BiTa<sub>3</sub>(PO<sub>4</sub>)<sub>6</sub> in R3 was studied in ML-DFT (r2SCAN), where its m<sub>n</sub>* parallel to the (001) plane equals 6.1 m_0.

Within ML-r2SCAN+rVV10, BaSrS<sub>4</sub> in P4/nbm is found to have a m<sub>n</sub>* parallel to the (001) plane of 0.51 m_0.

Within ML-DFT (r2SCAN), TiSnO<sub>3</sub> in P-31m is found to have a m<sub>n</sub>* parallel to the (001) plane of 1.49 m_0.

Within ML-DFT (r2SCAN), Rb<sub>2</sub>CoAgH<sub>6</sub> in P-3m1 is found to have a m<sub>n</sub>* parallel to the (001) plane of 1.71 m_0.

Within ML-DFT (r2SCAN), Gd<sub>6</sub>TeN<sub>12</sub> in R-3 is found to have a m<sub>n</sub>* parallel to the (001) plane of 1.27 m_0.

CCrTi(PO<sub>4</sub>)<sub>3</sub> in R3c was studied in ML-r2SCAN+U, where its m<sub>n</sub>* parallel to the (001) plane equals 19.8 m_0.

Within ML-DFT (r2SCAN), Rb<sub>2</sub>AmF<sub>6</sub> in P-3m1 is found to have a m<sub>n</sub>* parallel to the (001) plane of 29 m_0.

Mg3O2(SO4) in P3121 was studied in ML-r2SCAN+rVV10, where its m<sub>n</sub>* parallel to the (001) plane equals 0.53 m_0.

Within ML-r2SCAN+rVV10, K<sub>2</sub>CuCl<sub>4</sub> in P4/mmm is found to have a m<sub>n</sub>* parallel to the (001) plane of 10.9 m_0.

Within ML-r2SCAN+U, Sr<sub>3</sub>NiO<sub>4</sub> in R-3c is found to have a m<sub>n</sub>* parallel to the (001) plane of 10.6 m_0.

Within ML-r2SCAN+rVV10, Ca8Sb4OF2 in I4/mmm is found to have a m<sub>n</sub>* parallel to the (001) plane of 0.271 m_0.

Within ML-r2SCAN+rVV10, Rb<sub>2</sub>CaMgSb<sub>2</sub> in P-4m2 is found to have a m<sub>n</sub>* parallel to the (001) plane of 0.217 m_0.

YCaO<sub>3</sub> in P6<sub>3</sub>/mmc was studied in ML-r2SCAN+U, where its m<sub>n</sub>* parallel to the (001) plane equals 1.23 m_0.

Within ML-r2SCAN+rVV10, Fr<sub>2</sub>NaBi<sub>2</sub>Br<sub>9</sub> in P321 is found to have a m<sub>n</sub>* parallel to the (001) plane of 0.61 m_0.

Within ML-DFT (r2SCAN), AcMgSbO in P4/nmm is found to have a m<sub>n</sub>* parallel to the (001) plane of 0.259 m_0.

Within ML-r2SCAN+U+rVV10, Cs2MnI2F4 in I4/mmm is found to have a m<sub>n</sub>* parallel to the (001) plane of 9.0 m_0.

LaDy<sub>7</sub>Te<sub>4</sub>S<sub>8</sub> in I4/mmm was studied in ML-DFT (r2SCAN), where its m<sub>n</sub>* parallel to the (001) plane equals 0.41 m_0.

HgMgI2 in R3m was studied in ML-r2SCAN+rVV10, where its m<sub>n</sub>* parallel to the (001) plane equals 0.40 m_0.

Ba3N2 in R-3c was studied in ML-DFT (r2SCAN), where its m<sub>n</sub>* parallel to the (001) plane equals 0.31 m_0.

La<sub>5</sub>Ga<sub>3</sub>B<sub>2</sub>O<sub>15</sub> in P6<sub>3</sub>/mmc was studied in ML-DFT (r2SCAN), where its m<sub>n</sub>* parallel to the (001) plane equals 0.81 m_0.

Ca<sub>2</sub>Lu<sub>2</sub>O<sub>5</sub> in P4/mmm was studied in ML-DFT (r2SCAN), where its m<sub>n</sub>* parallel to the (001) plane equals 0.52 m_0.

Within ML-r2SCAN+U, PuMgO4 in I41md is found to have a m<sub>n</sub>* parallel to the (001) plane of 7.2 m_0.

KCdCrH<sub>6</sub> in P-31c was studied in ML-r2SCAN+U, where its m<sub>n</sub>* parallel to the (001) plane equals 1.15 m_0.

Within ML-DFT (r2SCAN), Cs6TeO6 in R-3 is found to have a m<sub>n</sub>* parallel to the (001) plane of 0.46 m_0.

CaTiO3 in R-3c was studied in ML-DFT (r2SCAN), where its m<sub>n</sub>* parallel to the (001) plane equals 0.92 m_0.

InZrRhO<sub>6</sub> in P4<sub>2</sub>nm was studied in ML-DFT (r2SCAN), where its m<sub>n</sub>* parallel to the (001) plane equals 6.6 m_0.

Within ML-r2SCAN+rVV10, K6Sn3As4P2Se18 in P-3 is found to have a m<sub>n</sub>* parallel to the (001) plane of 0.62 m_0.

Within ML-DFT (r2SCAN), La3PO3 in R32 is found to have a m<sub>n</sub>* parallel to the (001) plane of 1.23 m_0.

RbLiCa<sub>2</sub>Cl<sub>6</sub> in R3 was studied in ML-r2SCAN+rVV10, where its m<sub>n</sub>* parallel to the (001) plane equals 0.48 m_0.

CsScBe<sub>2</sub>Cl<sub>8</sub> in R-3 was studied in ML-r2SCAN+rVV10, where its m<sub>n</sub>* parallel to the (001) plane equals 17.5 m_0.

Within ML-DFT (r2SCAN), BiInS3 in R-3 is found to have a m<sub>n</sub>* parallel to the (001) plane of 0.34 m_0.

Within ML-DFT (r2SCAN), KRbNdTaO<sub>5</sub> in P4/nmm is found to have a m<sub>n</sub>* parallel to the (001) plane of 0.58 m_0.